Compound, Symmetry, Theory, Remark, Result
TmIn4Ag5, P4/mmm, ML-DFT-r2SCAN, 4f moments left out, magnetization M 0.00 μB/atom
Nb-Pd-Cu compound NbPdCu₄, "F-43m, cubic", ML-DFT-r2SCAN, -, Debye temperature θ_D 418 K